Crystal	Symmetry	Case	Method	Remark	Charge-state transition level (0/-) referenced to the VBM [eV]
O6Se2Ti	P2_1/c, #14	Al incorporated on the Ti sublattice (AlTi)	ML-r²SCAN with HSE06 band edges	further charges may be stable	0.97
As4Cd2GeSi	I-4, #82	Na incorporated on the Cd sublattice (NaCd)	ML-r²SCAN+rVV10 with HSE06 band edges	further charges may be stable	0.00
Ag2BeSiTe4	I-4, #82	Sb incorporated on the Te sublattice (SbTe)	ML-HSE06 hybrid DFT	further charges may be stable	0.57
spodumene (AlLiO6Si2)	-	Mg incorporated on the Al sublattice (MgAl)	ML-HSE06 hybrid DFT	further charges may be stable	0.91
BaLaO6RuZn	I-4, #82	Zn self-interstitial (Zn_{i})	ML-HSE06 hybrid DFT	further charges may be stable	2.40
Ga7AlAs8	F-43m	Ba on Ga's site	ML-r²SCAN+rVV10 with HSE06 band edges	further charges may be stable	0.34
RbLaW2O8 (rubidium lanthanum tungsten oxide)	Pbcn, #60	H interstitial (H_{i})	ML-HSE06 hybrid DFT	further charges may be stable	4.67
BeCdSn2As4	I-4	Sb on Sn's site	ML-r²SCAN+rVV10 with HSE06 band edges	further charges may be stable	1.05
Ag7Be14CdGa7SSe28	P1, #1	Be vacancy (VBe)	ML-HSE06 hybrid DFT	further charges may be stable	0.55
Cu2S2SiTe2Zn	C2, #5	P incorporated on the Si sublattice (PSi)	ML-HSE06 hybrid DFT	further charges may be stable	1.10
Ag2MgSnO4 (silver magnesium tin oxide)	I-4, #82	antisite Mg on the Sn sublattice (MgSn)	ML-HSE06 hybrid DFT	further charges may be stable	0.69
AgCd3InS5 (silver cadmium indium sulfide)	P1, #1	N incorporated on the S sublattice (NS)	ML-r²SCAN with HSE06 band edges	further charges may be stable	0.47
CdTe (cadmium telluride)	F-43m, #216	F incorporated on the Te sublattice (FTe)	ML-DD-RSH-CAM	further charges may be stable	1.65
BaO (barium oxide)	P6_3/mmc, #194	Cl incorporated on the O sublattice (ClO)	ML-r²SCAN with HSE06 band edges	further charges may be stable	4.11
AlVO4	P-1	Si on V's site	ML-r²SCAN with HSE06 band edges	further charges may be stable	1.80
Ag2F2RaSrTe2	P4mm, #99	F vacancy (VF)	ML-DD-RSH-CAM	further charges may be stable	2.78
AsRhSb	P2_1/c, #14	Sn incorporated on the As sublattice (SnAs)	ML-HSE06 hybrid DFT	further charges may be stable	0.00
Cd7TlP16 (cadmium thallium phosphide)	P1, #1	Se incorporated on the P sublattice (SeP)	ML-HSE06 hybrid DFT	further charges may be stable	1.09
Sr6ZrO8	Fm-3m	Co on Zr's site	ML-DD-RSH-CAM	further charges may be stable	2.98
Cd2SnHfP4 (cadmium tin hafnium phosphide)	I-4, #82	As incorporated on the Hf sublattice (AsHf)	ML-HSE06 hybrid DFT	further charges may be stable	1.57
CaLu2O4 (calcium lutetium oxide)	C2/c, #15	Lu vacancy (VLu)	ML-r²SCAN with HSE06 band edges	further charges may be stable	1.08
SiSe2	P21/c	Al on Si's site	ML-r²SCAN+rVV10 with HSE06 band edges	further charges may be stable	0.83
Ba2LaAg5S6 (barium lanthanum silver sulfide)	C2/m, #12	antisite Ag on the Ba sublattice (AgBa)	ML-DD-RSH-CAM	further charges may be stable	0.19
TlIn7P8	F-43m	P vacancy	ML-HSE06 hybrid DFT	further charges may be stable	1.00